Neural-network predictions for possibly hypothetical materials.

orthorhombic Pt2PdSb2 (Ima2)
functional: ML-DFT-r2SCAN
width of the hyperbolic frequency range: 0.000 eV

MgGaZn (P-62m)
functional: ML-DFT-r2SCAN
width of the hyperbolic frequency range: 0.000 eV

tetragonal Pt2NiZn (P4/mmm)
functional: ML-DFT-r2SCAN
width of the hyperbolic frequency range: 0.000 eV

orthorhombic Sn2In2Ca (Cmcm)
functional: ML-DFT-r2SCAN
width of the hyperbolic frequency range: 0.000 eV

orthorhombic Ga6Ti5Sc9 (Amm2)
functional: ML-DFT-r2SCAN
width of the hyperbolic frequency range: 0.000 eV

triclinic Ir4Ni8AlHf3C4 (P1)
functional: ML-DFT-r2SCAN
width of the hyperbolic frequency range: 0.000 eV

tetragonal FeLaSi3 (I4mm)
functional: ML-DFT-r2SCAN
width of the hyperbolic frequency range: 0.000 eV

tetragonal Sr4CaBPd8Pt4 (I4/mmm)
functional: ML-DFT-r2SCAN
width of the hyperbolic frequency range: 0.000 eV

tetragonal Rh2TiW (I4/mmm)
functional: ML-DFT-r2SCAN
width of the hyperbolic frequency range: 0.000 eV

tetragonal AlNi9NbTi (P4mm)
functional: ML-DFT-r2SCAN
width of the hyperbolic frequency range: 0.000 eV

orthorhombic Ni4Zn2La6O3 (Imma)
functional: ML-DFT-r2SCAN
width of the hyperbolic frequency range: 0.000 eV

tetragonal Ti4Pt3NiHo2 (I-4)
functional: ML-DFT-r2SCAN
width of the hyperbolic frequency range: 0.000 eV

Ti5Ir6Ga (P4/mmm)
functional: ML-DFT-r2SCAN
width of the hyperbolic frequency range: 0.000 eV

orthorhombic ZnIn3Sr4 (Pmm2)
functional: ML-DFT-r2SCAN
width of the hyperbolic frequency range: 0.166 eV

tetragonal Rh2Pd15Nb3 (P4/mmm)
functional: ML-DFT-r2SCAN
width of the hyperbolic frequency range: 0.000 eV

monoclinic AlSc2La2 (C2/c)
functional: ML-DFT-r2SCAN
width of the hyperbolic frequency range: 0.000 eV

rhombohedral Ga2Zn15Al2 (R-3m)
functional: ML-DFT-r2SCAN
width of the hyperbolic frequency range: 0.000 eV

tetragonal Ag2RuSc3 (P4/mmm)
functional: ML-DFT-r2SCAN
width of the hyperbolic frequency range: 0.000 eV

ScMg3Ta3 (R3m)
functional: ML-DFT-r2SCAN
width of the hyperbolic frequency range: 0.000 eV

Zr4InAsN2 (P-6m2)
functional: ML-DFT-r2SCAN
width of the hyperbolic frequency range: 0.000 eV

tetragonal RhFe2Sc (P4/mmm)
functional: ML-DFT-r2SCAN
width of the hyperbolic frequency range: 0.000 eV

VZn2In (P4/mmm)
functional: ML-DFT-r2SCAN
width of the hyperbolic frequency range: 0.000 eV

orthorhombic IrRhCuW (Pmmm)
functional: ML-DFT-r2SCAN
width of the hyperbolic frequency range: 0.000 eV

tetragonal Cu6Zn2SrAs6 (I4/mmm)
functional: ML-DFT-r2SCAN
width of the hyperbolic frequency range: 0.000 eV